Surrogate-model predictions for materials that may not exist (not first-principles results)

ML-r²SCAN+U gives monoclinic LaSc3O6 (No. 7) a bulk modulus B of 168 GPa.
ML-r2SCAN meta-GGA predicts that Bi16Sc15NbO48 (P1) has a bulk modulus B of 87 GPa.